Source of all values: a machine-learned model estimating the named method's output, not calculations or measurements. Some random noise has been added.

ML-r²SCAN | the W_i defect at the boundary between Ge(111) and a film of Pd2Si (remark: an idealized interface) | segregation energy (final minus initial energy as the dopant leaves the semiconductor interior for the best interface site) | -2.59 eV
With exchange and correlation described by ML-r²SCAN, the relaxed adhesion energy (work per area to split the interface, minimized over which surface keeps the impurity) for the Ag(111)/PtCoO2(01-12) interface with 0.83 ML of fluorine (remark: not checked against measurements) is 1.4 J/m^2.
ML-r²SCAN | a film of V(110) on NiSi2(110) with carbon at a dose of 4.9e14 cm^-2 at the interface (remark: not checked against measurements) | work of adhesion (energy per area to part the interface into relaxed surfaces, leaving the impurity where the energy is lower) | 3.06 J/m^2
The ML-HSE06 association energy for neutral defects (> 0 is attractive) for W at an interstitial site complexed with Au at an interstitial site in 4H-SiC is about 2.82 eV.
At the ML-HSE06 level, the binding energy of the complex (energy cost of separating the pair) for neutral pair from neutral constituents for a substitutional Sn impurity at the Cu site neighboring a substitutional Sr impurity at the Cu site in cuprite (Cu₂O) is 0.9 eV.
For reference, the ML-r²SCAN segregation energy (minimum dopant energy over interface sites minus its energy within the semiconductor) for one carbon atom in place of a host Si atom sitting between the W (bcc) film and the Si(110) surface (remark: an idealized interface) is -0.97 eV.
As for an interstitial nitrogen atom at the Ge(110) face beneath a layer of Hf3Ge2 (remark: an idealized interface), the segregation energy (negative when the best interface site is more stable than a site inside the semiconductor) with ML-r²SCAN comes out at -4.10 eV.
Using ML-HSE06, we find that the association energy (positive if bound) for neutral defects for the (B$_\text{Si}$–Co$_\text{Si}$) defect complex in zinc-blende SiGe (F$\bar{4}$3m, #216, ordered alloy structure) is 0.2 eV.
For the relaxed work of separation of a film of Cu(001) on SnO(001) with 3.5 atoms of aluminum per square nanometre at the interface (remark: this method failed a lab check: a work of adhesion's change between two substrates), ML-r2SCAN+rVV10 yields 0.9 J/m^2.
For the segregation energy per dopant atom for the TiCu/Ge(001) interface with interstitial molybdenum (remark: an idealized interface), the ML-r²SCAN value is about -3.8 eV.
When the interface between Cu(001) and VN(110) containing carbon at a coverage of 0.32 ML (remark: this method has passed no lab check, and failed one on pairs that react) is treated with ML-r2SCAN+rVV10, the impurity-modified work of separation is about 2.77 J/m^2.
The ML-r2SCAN+rVV10 value of the work of separation for Al3Sc(111) on AlF3(01-12) with chlorine impurities at 9.7e14 cm⁻² where the two meet (remark: this method failed a lab check: a work of adhesion's change between two substrates) is 0.40 J/m^2.
